{"formula": "Nb10Al4CuMo4Rh", "sg": "P3m1", "case": "(0001) surface", "xc": "ML-r2SCAN", "work function [eV]": 4.1}